Rb3NdSb2O6 in P-3m1
functional: ML-DFT (r2SCAN)
mh*: 1.4 mₑ

amorphous Si44Al32Lu12Fe12 oxynitride with 45% N
functional: ML-r2SCAN+rVV10
remark: a learned potential made the glass
formation energy relative to the pure elements: -2.2 eV per atom

amorphous Sb82Al18 oxynitride with 35% N
functional: an ML model of a learned potential
density (d): 5.0 g/cm^3

Ir(110) contact to 1L arsenene
functional: ML-r2SCAN+rVV10 with HSE06 band edges
remark: this method failed a lab check
n-type Schottky barrier: 0.9 eV

trigonal Nb₃AlSb₂Se₂ in P3m1, paired Nb-on-Al and Al-on-Nb antisites, charge: 0
functional: ML-DFT (r2SCAN)
ΔE for site exchange of a nearby atom pair: 2.5 eV

ThNi₂(101̄0) covered by Pt(111), fit 3
functional: ML-r2SCAN+rVV10
remark: this method failed a lab check
interfacial work of separation: 5.0 J/m^2

trigonal MgPd₂Ru₂ in P3̄m1
functional: ML-DFT (r2SCAN)
plasma energy: 5.5 eV

monoclinic SbP₄O₁₂ in C2/c, (111̄) surface, from the bulk band edges
functional: ML-DFT (r2SCAN)
ionization energy: 8.4 eV

monoclinic HgF₄ in C2/c, (100) surface, from the bulk band edges
functional: ML-hybrid DFT (HSE06)
ionization energy: 10.0 eV

rhombohedral MgAlAsS in R3m
functional: ML-DFT (r2SCAN)
ε_elec from r2SCAN: 5.7

monoclinic Cs₂TaW₃O₁₂ in C2
functional: ML-r2SCAN+U
compression modulus: 115 GPa

tetragonal Sc₅Al₂Sb in I4/mcm, (100) surface
functional: ML-DFT (r2SCAN)
surface formation energy: 1.3 J/m^2

MgPd6In8 in R-3, (2-1-13) surface
functional: ML-RPBE
RPBE ΔE_ads(*N): 1.4 eV

tetragonal UNiGa₅ in P4/mmm
functional: ML-DFT (r2SCAN)
compression modulus: 100 GPa

cubic Pb₂SmUO₆ in Fm3̄m
functional: ML-r2SCAN+U
conduction-band effective mass: 6 mₑ

monoclinic AlRh₃O₆ in C2/c
functional: ML-hybrid DFT (HSE06)
predicted band gap Eg: 2.7 eV